Approximate values: calculated results with some random noise added.

Approximate DFT-r2SCAN E_rel (lowest found at r = 4.77 Å, q = 0, zero at the nearest pair) for the F–La complex (F_O–La_Hf) in monoclinic HfO2 (P21/c): about -0.05 eV.
Going by approximate DFT-HSE06, the binding energy for neutral defects (positive = bound) for the Ga–F complex (Ga_Si–F_i) in Si should be about 2.1 eV.
For a GaAs/InAlP (25% In) heterostructure on a (001) GaAs substrate, the valence-band offset (GaAs minus In0.25Al0.75P) expected from approximate HSE06 + SOC is about 0.77 eV.
The value we adopt for the approximate r2SCAN+rVV10 with HSE06 band edges electron Schottky barrier of Pd (111)/LiTaO3 (10−10) (lithium niobate type) is 2.21 eV.
Using approximate DFT-r2SCAN, we find that the energy of the highest-lying transition state in which the impurity atom moves for migration of the Si_Mo–V_Mo pair in Mo is about 0.73 eV.
The transition level ε(+3/+2) measured down from the CBM for the La–Zn complex (La_Al–Zn_Al) in α-Al2O3 (R-3c) (remark: La_Al–Zn_Al(+3) may not be converged; the host may rearrange around La_Al–Zn_Al(+2); the host may rearrange around La_Al–Zn_Al(+3)), according to approximate DFT-HSE06, is about 7.99 eV.
Within approximate r2SCAN (VASP, relaxed), the n-SBH change for sample 17 of the a-Ti0.50(Si,Ge)0.50/Si0.5Ge0.5 contact stack with B in place of Si in the amorphous layer (site 8, coordination shell of 7 Ti, 1 Ge and 1 Si) comes to about 0.1 eV.
With approximate DFT-r2SCAN, the interfacial segregation energy (Ge bulk reference) for Mg incorporated on Ge or Si sites at the boundary between the Ge layer and the underlying Si(110) (2D concentration of 1.59×10¹⁴ atoms per cm²) is about 0.1 eV.
As for vacancy-mediated vanadium diffusion on the Co sublattice in hcp Co, the Q_d with approximate DFT-r2SCAN comes out at 2.87 eV.
[approximate DFT-HSE06] The binding energy for neutral defects (positive = bound) for Be on Ga's site next to Be on Ga's site in CuAu-I ordered InGaAs2 (P-4m2, an ordered alloy) (remark: Be_Ga–Be_Ga(-2) can rearrange into a lower defect) is -0.7 eV.
With exchange and correlation described by approximate DFT-r2SCAN, the energy of the highest-lying transition state in which the impurity atom moves for migration of the Sn_Mo–V_Mo pair in Mo is about 0.52 eV.
Going by approximate DFT-r2SCAN, the transition level ε(+1/0) measured from the VBM for the Mg–C complex (Mg_Si–C_i) in 4H-SiC (remark: Mg_Si–C_i can rearrange into a lower defect) should be about 0.24 eV.
For the selenium dopant replacing germanium at site 7 of plane 1, next to 3 Ti, 2 Ge and 1 Si atoms, in an amorphous Ti0.50(Si,Ge)0.50 contact to Si0.5Ge0.5 (wide sample 3), the segregation energy relative to the bulk at the approximate HSE06 + SOC level of theory is -2.17 eV.
